Machine-learning estimates, not calculations

LaH₂(110) [Fm3̄m] with a Hf(101̄1) [P6₃/mmc] overlayer | surrogate r2SCAN+rVV10 | ideal work of separation (W_sep) 1.9 J/m2
InN(0001)B [P6₃mc] with a PaN(111) [Fm3̄m] overlayer | surrogate r2SCAN+rVV10 (remark: this method failed a lab check: work of separation) | ideal work of separation (W_sep) 6.6 J/m2
Hf₂S(0001) [P6₃/mmc] with a Pt₂B(101̄0) [P6₃/mmc] overlayer | surrogate r2SCAN+rVV10 | ideal work of separation (W_sep) 5.2 J/m2
InGaP₂(112) [P4̄m2] [zincblende (110)] with a NaInS₂(101̄4) [R3̄m] overlayer | surrogate r2SCAN+rVV10 | ideal work of separation (W_sep) 0.6 J/m2
NbP(001) [I4₁md] with a HfSiS(001) [P4/nmm] overlayer | surrogate r2SCAN+rVV10 | ideal work of separation (W_sep) 2.3 J/m2
Fm-3m Ag(110) on I41/amd Sn(110) | surrogate r2SCAN+rVV10 | ideal work of separation (W_sep) 1.8 J/m2
KTaO₃(100) [Pm3̄m] with a WN(101̄0) [P6̄m2] overlayer | surrogate r2SCAN+rVV10 (remark: this method failed a lab check: work of separation) | ideal work of separation (W_sep) 0.7 J/m2
In(101) on top of graphite-type C(0001) | surrogate r2SCAN+rVV10 (remark: this method failed its lab check) | separation work 0.2 J/m2
Im-3m Li(110) on Fm-3m KCl(100) | surrogate r2SCAN+rVV10 (remark: this method failed a lab check: work of separation) | ideal work of separation (W_sep) 0.2 J/m2
Hf(0001) on top of VC(110) | surrogate r2SCAN+rVV10 (remark: this method has passed no lab check, and failed one on pairs that react) | separation work 5.9 J/m2
Tl(0001) [P6₃/mmc] with a CaTi₂O₄(010) [Cmcm] overlayer | surrogate r2SCAN+rVV10 | ideal work of separation (W_sep) 1.2 J/m2
Sb₂Te₃(0001) [R3̄m] with a Pt₂B(0001) [P6₃/mmc] overlayer | surrogate r2SCAN+rVV10 (remark: this method failed a lab check: work of separation) | ideal work of separation (W_sep) 1.2 J/m2
RbLaS₂(0001) [R3̄m] with a TiRu(110) [Pm3̄m] overlayer | surrogate r2SCAN+rVV10 (remark: this method failed a lab check: work of separation) | ideal work of separation (W_sep) 0.3 J/m2
YCu₅(0001) [P6/mmm] with a TaN(112̄0) [P6̄m2] overlayer | surrogate r2SCAN+rVV10 | ideal work of separation (W_sep) 3.4 J/m2
HgIn(011̄2) [R3̄m] with a Nb₃Sn(100) [Pm3̄n] overlayer | surrogate r2SCAN+rVV10 | ideal work of separation (W_sep) 2.3 J/m2
Fm-3m Pd(110) on Pnma LaScO3(100) | surrogate r2SCAN+rVV10 (remark: this method failed a lab check: work of separation) | ideal work of separation (W_sep) 1.6 J/m2
K(110) on top of Ta₂C(011̄2) | surrogate r2SCAN+rVV10 (remark: this method has passed no lab check, and failed one on pairs that react) | separation work 1.1 J/m2
Nb₃Ge(100) [Pm3̄n] with a Zr₉S₂(101) [I4₁/amd] overlayer | surrogate r2SCAN+rVV10 | ideal work of separation (W_sep) 3.8 J/m2
LuIr₂(110) [Fd3̄m] with a SmRh(110) [Pm3̄m] overlayer | surrogate r2SCAN+rVV10 | ideal work of separation (W_sep) 3.6 J/m2
Cu₃Au(111) on top of zinc blende-type BN(110) | surrogate r2SCAN+rVV10 (remark: this method failed its lab check) | separation work 1.1 J/m2
Ti₆Ge₅(110) [Ibam] with a TiN(100) [Fm3̄m] overlayer | surrogate r2SCAN+rVV10 | ideal work of separation (W_sep) 1.8 J/m2
TiH₂(101) [I4/mmm] with a Zr₂Ni(101) [I4/mcm] overlayer | surrogate r2SCAN+rVV10 | ideal work of separation (W_sep) 2.4 J/m2
Pm-3m ZrRu(100) on Pc Ag2ZnSiS4(010) | surrogate r2SCAN+rVV10 (remark: this method failed a lab check: work of separation) | ideal work of separation (W_sep) 2.3 J/m2
Ca₃VN₃(010) [Cmcm] with a Li(111) [Im3̄m] overlayer | surrogate r2SCAN+rVV10 (remark: this method failed a lab check: work of separation) | ideal work of separation (W_sep) 1.1 J/m2
Sb(0001) on top of ZnF₂(100) | surrogate r2SCAN+rVV10 (remark: this method has passed no lab check, and failed one on pairs that react) | separation work 0.3 J/m2
ZnGeP₂(100) [I4̄2d] with a ThIr₅(101̄0) [P6/mmm] overlayer | surrogate r2SCAN+rVV10 (remark: this method failed a lab check: work of separation) | ideal work of separation (W_sep) 3.2 J/m2
KF(100) [Fm3̄m] with a ZnSb(100) [Pbca] overlayer | surrogate r2SCAN+rVV10 | ideal work of separation (W_sep) 0.1 J/m2
In(110) [I4/mmm] with a V₆Si₅(010) [Ibam] overlayer | surrogate r2SCAN+rVV10 | ideal work of separation (W_sep) 1.9 J/m2
NaCl(110) [Fm3̄m] with a Ca₄Bi₂O(001) [I4/mmm] overlayer | surrogate r2SCAN+rVV10 | ideal work of separation (W_sep) 0.4 J/m2
InSe(0001) [P6₃/mmc] with a Mo₃Ga(110) [Pm3̄n] overlayer | surrogate r2SCAN+rVV10 (remark: this method failed a lab check: work of separation) | ideal work of separation (W_sep) 2.1 J/m2
SnS₂(0001) [P3̄m1] with a TaSi₂(0001) [P6₄22] overlayer | surrogate r2SCAN+rVV10 (remark: this method failed a lab check: work of separation) | ideal work of separation (W_sep) 1.4 J/m2
Al(100) [Fm3̄m] with a Cu₃Al(001) [Pmmn] overlayer | surrogate r2SCAN+rVV10 | ideal work of separation (W_sep) 2.7 J/m2